ML estimates:

Formula	Space group	System	Method	Remark	Result
STAS (TaAl3Sr3Si2O14)	-	-	ML-GW (G0W0@r²SCAN)	-	estimated electronic band gap 7.54 eV
FeNa2TeC6	R3	-	ML-r²SCAN+U	-	m_h* 2.25 m0
Cd2Te3Au10I18Br12	P21	-	ML-DFT-HSE06	-	estimated electronic band gap 1.54 eV
AgBiSe2	Pnma	(102) surface, from the bulk band edges	ML-r²SCAN+rVV10	-	VBM depth below vacuum 5.24 eV
LiSrNiF6	P-31c	-	ML-r²SCAN+U	without LO-TO splitting	highest-frequency Γ mode without LO–TO splitting 571 cm^-1
InSbSe	P213	-	ML-DFT-r2SCAN	-	m_h* 0.58 m0
CrYSb2	R-3m	-	ML-DFT-r2SCAN	-	E_f -0.68 eV atom⁻¹
monoclinic Ta2Se3 (10-1) on orthorhombic BaTiO3 (010)	-	-	ML-r²SCAN+rVV10 with HSE06 band edges	this method failed a lab check	barrier height Φ_Bn 0.35 eV
amorphous Ge14Se46Te40	-	-	ML-r²SCAN with HSE06's shift	a learned potential made the glass; this method failed a lab check	estimated optical gap E_opt from Tauc extrapolation 0.95 eV
tetragonal Sr2Nb5O9 (001) on orthorhombic PdF4 (010)	-	-	ML-r²SCAN+rVV10 with HSE06 band edges	this method failed a lab check	barrier height Φ_Bn 0.83 eV
Hg6Zn2BeMg6Se15 (111) surface	C2/c	from the bulk band edges	ML-r²SCAN+rVV10	-	VBM depth below vacuum 5.92 eV
Ga4CO4	Cmc21	substitutional Pt impurity at the Ga site	ML-DFT-HSE06	further charges may be stable	donor level (+1/0) above E_v 1.43 eV
Cu2In2Se4S	Cmm2	-	ML-r²SCAN+rVV10	-	estimated electronic band gap 0.00 eV
LaGaO3/KTa0.75Sb0.25O3 on KTaO3(001)	-	-	an ML model of a dielectric-dependent hybrid + SOC	this method failed a lab check	ΔE_v (first layer relative to the second layer) 0.28 eV
Al8Mn4Ti (114) surface	I4/mmm	-	ML-RPBE	-	carbon adsorption energy calculated with the RPBE functional 1.93 eV
Y (0001)–LaGaO3 (120) interface	-	-	ML-r²SCAN+rVV10 with HSE06 band edges	-	barrier height Φ_Bn 1.48 eV
Nb6Mg2Sr5O22	Cm	for T = 300 K	ML-DFT-r2SCAN	-	isotopically pure lattice thermal conductivity 2.56 W/(m K)
Mg3Sb6O11	P-3m1	temperature: 300	ML-DFT-r2SCAN	-	isotopically pure average lattice thermal conductivity at 300 K (r2SCAN, BTE) 3.8 W/(m K)
Pt3Ba4Ge	Pmm2	-	ML-r²SCAN+D4	-	bulk modulus B 39.5 GPa
RuCu4Zn5Ti2La	Immm	-	ML-DFT-r2SCAN	-	E_f -0.23 eV atom⁻¹
Cr3Ti2Ge4 (101) surface	Pnma	-	ML-DFT-r2SCAN	-	surface energy γ 1.42 J/m2
Ga2La4O9	C2/m	-	ML-r²SCANh	-	static ε_r 17.9
C16H17IN2O3	P-1	-	ML-DFT-r2SCAN	-	CBM effective mass 7.7 m0
Au21RuZn12Tm2	P2/m	-	ML-DFT-r2SCAN	-	bulk modulus B 129 GPa